Estimates for ideal, clean interfaces

When a cubic LuMg(110)/orthorhombic TiSi(110) stack is calculated with ML-estimated r2SCAN+rVV10, the work of separation is 2.77 J/m².